Within ML-r2SCAN + spin-orbit coupling, NaLi₅Cl₆ [C2/m] is found to have a valence-band spin splitting of 0.00 meV.

Within ML-r2SCAN + spin-orbit coupling, Na3CsO2 [Pnma] is found to have a valence-band spin splitting of 0.00 meV.

AgCuIn₂S₄ [I4̄] was studied in ML-r2SCAN + spin-orbit coupling, where its valence-band spin splitting equals 0.10 meV.

Within ML-r2SCAN + spin-orbit coupling, KIn₃S₅ [C2/m] is found to have a valence-band spin splitting of 0.00 meV.

GeH₂At₂ [C2/m] was studied in ML-r2SCAN + spin-orbit coupling, where its valence-band spin splitting equals 0.00 meV.

Na₂CdZnF₆ [Fm3̄m] was studied in ML-r2SCAN + spin-orbit coupling, where its valence-band spin splitting equals 0.00 meV.

Within ML-r2SCAN + spin-orbit coupling, BaBi3SF9 [Cm] is found to have a valence-band spin splitting of 6.73 meV.

Within ML-r2SCAN + spin-orbit coupling, Nb₃SBr₆I [P3m1] is found to have a valence-band spin splitting of 8.67 meV.

Se₃₆H₂₆S₄ [P1̄] was studied in ML-r2SCAN + spin-orbit coupling, where its valence-band spin splitting equals 0.00 meV.

Within ML-r2SCAN + spin-orbit coupling, H10Ge2N2 [Pc] is found to have a valence-band spin splitting of 0.32 meV.

Within ML-r2SCAN + spin-orbit coupling, AgAsP₂Se₆ [R3̄] is found to have a valence-band spin splitting of 0.00 meV.

Within ML-r2SCAN + spin-orbit coupling, YInS₃ [R3̄] is found to have a valence-band spin splitting of 0.00 meV.